Estimates from a network trained on simulations for real and hypothetical materials:

formula  space group  method  shear wave velocity [km/s]
Lu3In5S12  P4/mnc  ML-DFT (r2SCAN)  2.20
In5Zn4Ga  P4/mmm  ML-DFT (r2SCAN)  1.22
Tb4V2InCo6Rh  F-43m  ML-DFT (r2SCAN)  2.07
Mg3MnAu6  P21/m  ML-DFT (r2SCAN)  1.53
Co2Zn13  P-1  ML-DFT (r2SCAN)  2.35
TeNiZn  P-6m2  ML-DFT (r2SCAN)  1.82
Co6SiSb  P4/mmm  ML-DFT (r2SCAN)  3.13
Ca2GaP  P21/m  ML-DFT (r2SCAN)  3.28
GaBi2O4I  P4/mmm  ML-DFT (r2SCAN)  2.21
Ba5InPd  C2  ML-DFT (r2SCAN)  1.25
Ti3Ta3Sb2  R-3  ML-DFT (r2SCAN)  2.07
Na4TaAsH3ClO7  R3m  ML-DFT (r2SCAN)  2.50
BaSrPtSc  P1  ML-r²SCAN+rVV10  1.26
Y8Se  P-62m  ML-DFT (r2SCAN)  2.48
TaCr4  I4/mmm  ML-DFT (r2SCAN)  3.42
CaMgSi2  Pmc21  ML-DFT (r2SCAN)  4.11
Mg2Pd4GaAl  P4/mmm  ML-DFT (r2SCAN)  2.26
Y7Ir3  P63mc  ML-DFT (r2SCAN)  1.77
Sc4SnWSeS8  P1  ML-DFT (r2SCAN)  2.70
Co4Sn5  Cmcm  ML-DFT (r2SCAN)  2.68
Y6Cu4Rh2Au3  Amm2  ML-DFT (r2SCAN)  1.86
Mn2Pd5  P63/mmc  ML-DFT (r2SCAN)  2.23
La2Ir5Os5  Pmmm  ML-DFT (r2SCAN)  2.39
Ti5C6  Cmmm  ML-DFT (r2SCAN)  6.09